Machine-learning estimates, not calculations

Calculations on palladium in place of one carbon atom paired with silicon substituting for carbon in 4H-SiC with ML-estimated HSE06 yield a binding energy with pair and constituents neutral of 0.41 eV.
With ML-HSE06, we obtain for a complex of the hafnium vacancy and an iron atom at an interstitial site in monoclinic HfO2 in P21/c a binding energy of the pair in charge state +2 of 3.91 eV.